ML-r2SCAN gives Tl₂Sb₂SeO₃ (space group P1̄) an atomic volume of 24 A^3/atom. an ML model of an independent-particle absorption spectrum (r2SCAN, shifted to HSE06's gap) predicts that SbOCl (space group C2/m) has an index of refraction at 589 nm of 2.3.